{"formula": "Cu2Nb2O7", "sg": "P-1", "case": "at 300 K", "xc": "ML-r2SCAN", "isotopically pure lattice thermal conductivity [W/(m K)]": 3.9}
{"formula": "hexagonal carbon", "sg": "#194", "case": "isolated Cu solute atom", "xc": "ML-r2SCAN+rVV10", "heat of solution from its element [eV]": 6.87}